- CsSeO2F in Pnma: ML-r2SCAN+rVV10 cell volume per atom 21.1 Å³/atom
- SiNi2GeAs2 in Pmmn: ML-DFT-r2SCAN cell volume per atom 15.2 Å³/atom